Estimates from a network trained on simulations for real and hypothetical materials (not calculations)

We ran ML-r²SCAN+U on Li3Mn2(PO4)2F2 (P-1) and found that its modulus of rigidity (G) is 37.1 GPa.
When Ba₃Zr₃Se₈ (Cmcm) is calculated with ML-r2SCAN meta-GGA, the modulus of rigidity (G) is 27.4 GPa.